MgNb2F12 in P-1, no. 2 | ML-HSE06 | high-frequency relative permittivity 2.2
FeAlO(PO4) in P21/c, no. 14 | ML-r²SCAN+U and HSE06 | high-frequency relative permittivity 2.6
ordered ZnTe0.5S0.5 in I-42d, no. 122 | ML-HSE06 | high-frequency relative permittivity 6.4
La2Ti3O9 in P21/m, no. 11 | ML-r2SCAN | high-frequency relative permittivity 5.5
Li3Tc2Mo3As10Rh2 in P-1 | ML-HSE06 | high-frequency relative permittivity 18
C48H26S2 in C2, no. 5 | ML-r2SCAN | high-frequency relative permittivity 3.7
Ca7O6S in R-3 | ML-HSE06 | high-frequency relative permittivity 3.5
TiAl2O5 in Amm2 | ML-r²SCANh | high-frequency relative permittivity 3.6
KCaP in P-62m, no. 189 | ML-r²SCAN0 | high-frequency relative permittivity 5.2
(SeF6)(F2) in C2/m, no. 12 | ML-r2SCAN | ion-clamped dielectric constant (r²SCAN) 2.1
C6H6Li2Se6 in C2/m | ML-HSE06 | high-frequency relative permittivity 4.9
KIn(TeO3)2 in Pnma | ML-HSE06 | high-frequency relative permittivity 3.5